Approximate values from a learned model for real and hypothetical materials (not simulated directly).

Calculations on Pb1 S3 Zn2 [Cmce, #64] with ML-r²SCAN yield a predicted E_g of 2.18 eV.
With ML-r²SCAN+rVV10, we obtain for Cd1 Co2 Nb1 P3 [P4/nmm, #129] a predicted E_g of 0.00 eV.